Estimated by a model fitted to DFT

At the ML-HSE06 level, the vanadium interstitial neighboring an iodine dopant on a nitrogen site in w-AlN shows a pair binding energy (> 0 is attractive) for (I_N-vanadium_i)⁴⁺ from I_N²⁺ + vanadium_i²⁺ of -1.51 eV.
According to surrogate HSE06, Si on the O site beside Mg substituting for Ge in rutile GeO2 (space group P42/mnm) has a binding energy (positive if they attract) (Mg_Ge(-2) + Si_O(+6) → Mg_Ge–Si_O(+4)) of 5.23 eV.
According to ML-predicted HSE06, the F_O-I_O complex in monoclinic HfO2 has an energy gain upon F_O(+1) + I_O(+3) → F_O–I_O(+4) of -0.25 eV.
At the ML-predicted HSE06 level, Cu at an interstitial site immediately neighbouring an extra Be atom between lattice sites in Si2N2O (space group Cmc21) shows a fixed-charge binding energy (q = -1) of 0.93 eV.
At the surrogate HSE06 level, a C_Ge substitution paired with a Ni atom at an interstitial site in diamond-cubic Ge (space group Fd-3m) shows an equilibrium binding energy at mid-gap of 0.21 eV.
According to estimated HSE06, a single W atom replacing In paired with Re on the In sublattice at nearest-neighbour distance in crystalline InGaZnO4, with Ga and Zn ordered in rows has a binding energy of the pair in charge state +6 of -1.96 eV.
According to ML-HSE06, W on Hf's site next to W on Si's site in HfSiO4 (space group I41/amd) has an energy gain upon W_Hf(+2) + W_Si(+2) → W_Hf–W_Si(+4) of -1.2 eV.
At the ML-predicted HSE06 level, lithium in place of one aluminum atom paired with a H_i interstitial in α-Al2O3 shows a binding energy for all-neutral constituents of 6.26 eV.
At the ML-predicted HSE06 level, Ti at a Zr site beside Ti on the Zr site in m-ZrO2 shows a charge-neutral pair binding energy of 0.11 eV.
According to ML-estimated HSE06, a single Lu atom replacing W as a nearest neighbour of the Re_W substitutional defect in tungstenite (WS2) (space group P63/mmc) has a binding energy in the neutral charge state of 1.55 eV.
According to ML-HSE06, the Sn_Ge-Zn_Ge complex in zinc-blende SiGe (an ordered alloy) has a neutral binding energy of 0.14 eV.
At the ML-HSE06 level, P on the Si sublattice with one Al atom in place of a host C atom as its nearest neighbour in 3C-SiC shows a charge-conserving binding energy for Al_C(-1) + P_Si(+1) → Al_C–P_Si(0) of 1.36 eV.
At the surrogate HSE06 level, a complex of a single Sn atom replacing C and Si substituting for C at nearest-neighbour separation in C (space group Fd-3m) shows a E_B (neutral) of -3.18 eV.
According to ML-estimated HSE06, As on O's site next to K on In's site in bixbyite In2O3 has a binding energy (positive if they attract) (Fermi level at mid-gap) of 3.89 eV.
According to ML-estimated HSE06, the B_Zr substitutional defect with the K_i defect as its nearest neighbour in zircon, ZrSiO4 has a binding energy (positive if they attract) (Fermi level at mid-gap) of 1.38 eV.
At the ML-predicted HSE06 level, interstitial Fe paired with interstitial Cl at nearest-neighbour distance in cubic Y2O3 shows a complex binding energy, Cl_i(+1) + Fe_i(+3) → Cl_i–Fe_i(+4) of -0.66 eV.